ML-HSE06 gives In_Si in MoSi2 (P6_222, hexagonal) (remark: further charges may be stable) a (0/-1) thermodynamic transition level above the valence band edge of 0.00 eV.

ML-r²SCAN gives the (001) surface of PrRu2Si2 (I4/mmm) a work function of 2.09 eV.

ML-r²SCAN+rVV10 with HSE06 band edges gives Fm-3m TiN(100) on F-43m ZnSe(110) (remark: this method failed a lab check) a barrier height ΦBn of 0.47 eV.

ML-r²SCAN predicts that YRhCu4 (Cmmm, orthorhombic) has a bulk modulus B of 142 GPa.